README: all listed values are machine-learned estimates of what the stated method would give and should not be cited as calculations or measurements. Some random noise has been added.

We consider the Al-on-Si substitution at the Si(001) face beneath a layer of YGa6 (remark: an idealized interface), for which the ML-predicted r2SCAN bulk-to-interface segregation energy is about -0.9 eV.
If you need the minimum segregation energy (interface minus semiconductor interior, at the most favourable site) for interstitial Cl at the interface of Si(001) with an overlayer of ZrW2 (relaxed from COD 1540828) (remark: an idealized interface), ML-predicted r2SCAN gives -3.67 eV.
Q: What is the ML-predicted r2SCAN dopant segregation energy for PtTe2 on Si(110) with one Mn atom in an interstitial position at the interface (remark: an idealized interface)? A: about -1.0 eV.
The ML-predicted r2SCAN result for the bulk-to-interface transfer energy (dopant energy at the best interface site minus that in the semiconductor) of the Ag_i defect at the boundary between Ge(111) and a film of TiCu2Al (remark: an idealized interface) is -1.7 eV.
The best-site segregation energy that ML-predicted r2SCAN assigns to a substitutional Ga atom located at the Ge(001)/Ca5Si3 boundary (remark: an idealized interface) is -0.51 eV.
The table lists the ML-predicted r2SCAN bulk-to-interface transfer energy (dopant energy at the best interface site minus that in the semiconductor) for Co at an interstitial site at the interface between Tl (hcp) and SiGe(110) (remark: an idealized interface) as -1.0 eV.
With ML-predicted r2SCAN, the interface segregation energy (referenced to the dopant inside the semiconductor, negative if the best interface site attracts it) for the vanadium interstitial at an interface site in the Ru2Si/SiGe(001) stack (remark: an idealized interface) is -1.7 eV.
Using ML-predicted r2SCAN, we find that the segregation energy (best interface site versus semiconductor bulk, negative values favour pile-up) for substitutional P at the buried interface of ZrSi2-covered Si(110) (remark: an idealized interface) is -1.2 eV.
System: one Co atom in an interstitial position at the plane of contact between YZn3 (relaxed from COD 2106397) and Si(110) (remark: an idealized interface); functional: ML-predicted r2SCAN; segregation energy (negative when the best interface site is more stable than a site inside the semiconductor): -1.60 eV.
According to ML-predicted r2SCAN, the minimum segregation energy (interface minus semiconductor interior, at the most favourable site) for a single Sn atom replacing Si at the junction of NbB2 (AlB2 type) and Si(110) (remark: an idealized interface) equals -0.6 eV.
Estimated interface segregation energy (referenced to the dopant inside the semiconductor, negative if the best interface site attracts it) for the Mo (bcc)/Si(111) interface with an extra Pt atom between lattice sites (remark: an idealized interface) (ML-predicted r2SCAN): about -2.6 eV.
Entry for the Cd/Si(110) heterointerface hosting a single Na interstitial (remark: an idealized interface): ML-predicted r2SCAN segregation energy per atom (most stable interface position minus a position inside the semiconductor) = about -2.0 eV.
In ML-predicted r2SCAN, the segregation energy associated with the LaNi3/Si(111) interface with Al at an interstitial site (remark: an idealized interface) is -2.9 eV.
For reference, the ML-predicted r2SCAN interfacial segregation energy (energy at the preferred interface site, taking the semiconductor interior as zero) for Si on a host lattice site at the interface that Ge(001) forms with W (remark: an idealized interface) is -0.6 eV.
